amorphous SiO2-Li2O-Al2O3 (28.2 mol% Li2O and 12.7 mol% Al2O3, balance SiO2); ML-r2SCAN+rVV10 (remark: a learned potential made the glass); tensile modulus 76 GPa